Machine-learned estimates follow: all values approximate what the named method would give, and none is a calculation or measurement. Some random noise has been added.

The ML-estimated HSE06 prediction for the neutral-state binding energy of the 1NN complex of a single Pd interstitial with one Ti atom in place of a host B atom in zinc-blende BAs is 2.6 eV.
Based on ML-estimated HSE06, the pair stabilization energy (energy saved by combining two neutral defects into a neutral complex) for the nearest-neighbour pair of C substituting for N and interstitial S in AlN (P63mc) is estimated at 2.13 eV.
For one Cr atom in an interstitial position bound to a vacancy whose nearest neighbours include one B in Si (Fd-3m) (remark: all defects neutral), we find the ML-estimated HSE06 interstitial-to-cluster binding energy to be about 3.76 eV.
In the ML-estimated HSE06 description of a monovacancy with one Te and two Sn substituted in its first shell in Ge, the total complex binding energy (summed formation energies of the neutral constituents minus that of the neutral cluster) is 4.0 eV.
The ML-estimated HSE06 result for the binding energy of the added interstitial of the dopant-decorated vacancy N2V in Ge with interstitial N attached (remark: all defects neutral) is 2.71 eV.
With the ML-estimated HSE06 functional, the incremental interstitial binding energy for an interstitial W atom bound to the dopant-decorated vacancy Sb3V in Si (remark: all defects neutral) works out to 2.1 eV.
According to ML-estimated HSE06, the pair binding energy (neutral charge states, negative if unbound) for the nearest-neighbour configuration of substitutional Ag on the Si site and an extra F atom between lattice sites in silicon equals about 1.2 eV.
Note that the ML-estimated HSE06 complex binding energy (sum of the two neutral formation energies minus that of the neutral pair) for the vanadium interstitial in the first coordination shell of the Cd_Si substitutional defect in SiGe is 1.85 eV.
Modelling the Pt(001)/Hf-ended orthorhombic perovskite-type SrHfO3(010) junction incorporating 1.1e15 atoms/cm² of H (remark: this method failed a lab check: a work of adhesion's change between two substrates) with ML-estimated r2SCAN+rVV10, one finds that the relaxed work of separation (impurity left on the energetically preferred surface) is 1.0 J/m2.
Density functional theory with ML-estimated r2SCAN puts the interface segregation energy (referenced to the dopant inside the semiconductor, negative if the best interface site attracts it) for the W_i defect at the buried interface of Cr3Ge (A15)-covered Ge(111) (remark: an idealized interface) at -3.6 eV.
Here the binding energy (neutral pair relative to its separate neutral parts, positive if bound) for the nearest-neighbour pair of one Na atom in an interstitial position and a single Ru interstitial in GaSb (F-43m) is given by ML-estimated HSE06 as about 0.9 eV.
